Within ML-r2SCAN meta-GGA, CsEu(SO4)2 (P-3) is found to have an α_el of 17.5 Å³ per formula unit.